Estimated by a model fitted to DFT

Within ML-estimated r2SCAN+rVV10, ScRh$_3$(100) on Co$_2$MnGe(100) is found to have a separation work of 5.6 J/m^2.